According to ML-r2SCAN, monoclinic La2Sc5 (C2/c, no. 15) has an estimated Eg of 0.00 eV.
At the ML-r2SCAN level, monoclinic Sn(PO4)Br (C2/c, no. 15) shows an estimated Eg of 2.92 eV.